Crystal & Symmetry & System & Theory & Remark & Result \\
\hline
cobalt tantalum selenide CoTa3Se6 & R-3 & - & ML-r2SCAN & - & intraband plasma frequency 1.8 eV \\
Ti (0001) deposited on V-terminated 211 MAX-type V2AlC (0001) & - & - & ML-r2SCAN+rVV10 & this method failed a lab check & W_sep 4.9 J m-2 \\
intermetallic Sc3Cu4Au & P4/mmm & - & ML-r2SCAN & - & intraband plasma frequency 4.4 eV \\
a-As0.42Sb0.14S0.44 & - & - & ML-r2SCAN+rVV10 & a learned potential made the glass & volumetric mass density 3.9 g/cm³ \\
Mo (110) (Im-3m)/TaTe4 (100) (P4/mcc) & - & - & ML-r2SCAN+rVV10 & this method failed a lab check & W_sep 2.0 J m-2 \\
Ba2Y(BO3)2Cl & C2/c & calculated at 300 K & ML-r2SCAN & - & κ_lat without phonon-isotope scattering 1.3 W/m-K \\
NaTa0.5Sb0.5O3/LaAl0.75Sc0.25O3 on PrScO3(001) & - & - & an ML model of a dielectric-dependent hybrid + SOC & this method failed a lab check & conduction band offset Ec(second layer) − Ec(first layer) 1.5 eV \\
AuCdTe2 & P42/mbc & - & ML-r2SCAN+rVV10 & - & formation enthalpy -0.2 eV atom⁻¹ \\
francium silver tantalum telluride Fr2AgTaTe4 & Fddd & neutral V_Ag, Ag-rich regime & ML-r2SCAN & - & energy of formation 1.3 eV \\
intermetallic HfFe5Mg7 & Imm2 & - & ML-r2SCAN & - & shear modulus 45 GPa \\
WB2 on 6H-SiC(0001) & - & - & ML-r2SCAN & - & γ_int 1.4 J m-2 \\
Y5TlAs2O12 & I41md & - & ML-HSE06 & - & predicted bandgap energy 3.6 eV \\